Machine-learning estimates, not calculations

surrogate r²SCAN+rVV10 run on MoO3(100) deposited on XeIF7(001) finished: work of separation (WoS) = 0.09 J m-2
surrogate r²SCAN+rVV10 run on P4/mmm FePd(001) on P-3m1 La2O2S(0001) (remark: this method failed a lab check: work of separation) finished: work of separation (WoS) = 1.42 J m-2
surrogate r²SCAN+rVV10 run on In(101) deposited on Mg4Ta2O9(0001) (remark: this method failed a lab check: work of separation) finished: work of separation (WoS) = 0.6 J m-2
surrogate r²SCAN+rVV10 run on LiPd(10-10) deposited on TiH2(101) finished: work of separation (WoS) = 2.59 J m-2
surrogate r²SCAN+rVV10 run on Im-3m Fe(110) on I4/mcm W5Si3(100) finished: work of separation (WoS) = 3.06 J m-2
surrogate r²SCAN+rVV10 run on CoSi(111) deposited on BP(111)B (remark: this method failed a lab check: work of separation) finished: work of separation (WoS) = 3.32 J m-2
surrogate r²SCAN+rVV10 run on LaRu2(111) deposited on CdF2(110) (remark: this method failed a lab check: work of separation) finished: work of separation (WoS) = 1.89 J m-2
surrogate r²SCAN+rVV10 run on ZnSnF6(01-12) deposited on YF3(010) finished: work of separation (WoS) = 0.59 J m-2
surrogate r²SCAN+rVV10 run on Pd(110) deposited on DyH2(111) finished: work of separation (WoS) = 3.24 J m-2
surrogate r²SCAN+rVV10 run on Sr(111) on SrVO3(110) (cubic perovskite structure) (remark: this method has passed no lab check, and failed one on pairs that react) finished: interfacial cleavage energy = 1.51 J m-2
surrogate r²SCAN+rVV10 run on P4/mbm Ta3B2(100) on I4/mmm VNi3(101) finished: work of separation (WoS) = 6.02 J m-2
surrogate r²SCAN+rVV10 run on R-3m RbLuS2(0001) on R-3m NaInS2(10-11) finished: work of separation (WoS) = 0.86 J m-2
surrogate r²SCAN+rVV10 run on Fm-3m SrO(100) on P-4m2 HgCdTe2(112) [zincblende (110)] finished: work of separation (WoS) = 0.38 J m-2
surrogate r²SCAN+rVV10 run on Pnnm CuSe2(010) on P4/ncc Sr3SiO5(110) (remark: this method failed a lab check: work of separation) finished: work of separation (WoS) = 0.72 J m-2
surrogate r²SCAN+rVV10 run on NiSi2(111) deposited on hexagonal GaN(10-10) (remark: this method failed a lab check: work of separation) finished: work of separation (WoS) = 2.2 J m-2
surrogate r²SCAN+rVV10 run on ZrRu(110) deposited on AuSn(10-11) finished: work of separation (WoS) = 2.87 J m-2
surrogate r²SCAN+rVV10 run on Sr2Ta2O7(010) deposited on rhombohedral BaTiO3(11-20) finished: work of separation (WoS) = 1.06 J m-2
surrogate r²SCAN+rVV10 run on P63/mmc Tc(10-10) on R-3m RbLuSe2(0001) (remark: this method failed a lab check: work of separation) finished: work of separation (WoS) = 0.41 J m-2
surrogate r²SCAN+rVV10 run on Tc(10-10) deposited on Ti2InN(0001) finished: work of separation (WoS) = 5.21 J m-2
surrogate r²SCAN+rVV10 run on W(110)/VB(111) (CrB structure) (remark: this method has passed no lab check, and failed one on pairs that react) finished: interfacial cleavage energy = 5.46 J m-2
surrogate r²SCAN+rVV10 run on Im-3m V(110) on Fm-3m RbBr(100) (remark: this method failed a lab check: work of separation) finished: work of separation (WoS) = 0.43 J m-2
surrogate r²SCAN+rVV10 run on PtSb(10-11) deposited on ZrN(100) finished: work of separation (WoS) = 2.23 J m-2
surrogate r²SCAN+rVV10 run on P-6m2 WC(10-11) on Pbam Y4C5(010) finished: work of separation (WoS) = 4.59 J m-2
surrogate r²SCAN+rVV10 run on ZrIr3(110) deposited on MgNb2O6(100) (remark: this method failed a lab check: work of separation) finished: work of separation (WoS) = 1.86 J m-2